Values estimated by a neural network for materials that may not exist (not calculations).

| Formula | Symmetry | System | Method | Remark | Result |
|---|---|---|---|---|---|
| monoclinic TaGa<sub>2</sub>Ge<sub>2</sub> (11-1) surface | C2, No. 5 | - | ML-r²SCAN | - | surface energy 1.04 J/m² |
| monoclinic La<sub>8</sub>MnGa<sub>7</sub>O<sub>24</sub> (10-1) surface | P2<sub>1</sub>/c, No. 14 | - | ML-r²SCAN | - | surface energy 1.37 J/m² |
| orthorhombic Bi<sub>2</sub>Cu<sub>2</sub>O<sub>5</sub> | Pbam, No. 55 | T/K = 300 | ML-r²SCAN | - | isotopically pure lattice thermal conductivity 2.99 W/(m K) |
| InSiSe<sub>3</sub> in bilayer form | - | - | ML-r2SCAN+rVV10 | this method failed a lab check | work of separation 0.251 J/m² |